Machine-learning estimates for real and hypothetical materials (not first-principles results):

orthorhombic Y2CuS [Cmcm], one sulfur and one yttrium atom with their lattice sites swapped, charge: 0 | ML-r2SCAN+rVV10 | defect formation energy E_form of a closely spaced antisite pair: 6.2 eV
orthorhombic La3Al [Pnma], one lanthanum and one aluminum atom with their lattice sites swapped, charge: 0 | ML-r2SCAN | defect formation energy E_form of a closely spaced antisite pair: 1.5 eV
Fe5As [Cmmm], Fe and As on each other's sites, charge: 0 | ML-r2SCAN | defect formation energy E_form of a closely spaced antisite pair: 0.4 eV
triclinic SiGe3Bi9As3O29 [P-1], one bismuth and one arsenic atom with their lattice sites swapped, charge: 0 | ML-r2SCAN | defect formation energy E_form of a closely spaced antisite pair: 2.4 eV
monoclinic BaSiAs2 [C2/c], one silicon and one barium atom with their lattice sites swapped, charge: 0 | ML-r2SCAN+rVV10 | defect formation energy E_form of a closely spaced antisite pair: 3.9 eV
Ba3Pb2O7 [P42/mnm], Pb and Ba on each other's sites, charge: 0 | ML-r2SCAN | defect formation energy E_form of a closely spaced antisite pair: 2.5 eV
EuInSn [P63mc], In and Sn on each other's sites, charge: 0 | ML-r2SCAN | defect formation energy E_form of a closely spaced antisite pair: 0.5 eV
trigonal Lu4In2O9 [P-3c1], one lutetium and one indium atom with their lattice sites swapped, charge: 0 | ML-r2SCAN | defect formation energy E_form of a closely spaced antisite pair: 0.2 eV
orthorhombic Cs2MnSe2 [Ibam], one manganese and one cesium atom with their lattice sites swapped, charge: 0 | ML-r2SCAN+rVV10 | defect formation energy E_form of a closely spaced antisite pair: 3.2 eV
orthorhombic NiSeO4 (nickel selenate) [Pnma], one oxygen and one selenium atom with their lattice sites swapped, charge: 0 | ML-r2SCAN+U | defect formation energy E_form of a closely spaced antisite pair: 7.9 eV
LaFeC2 [P41], La and C on each other's sites, charge: 0 | ML-r2SCAN | defect formation energy E_form of a closely spaced antisite pair: 7.1 eV
tetragonal AgAu9Mg2 [P4/mmm], one silver and one magnesium atom with their lattice sites swapped, charge: 0 | ML-r2SCAN | defect formation energy E_form of a closely spaced antisite pair: -0.1 eV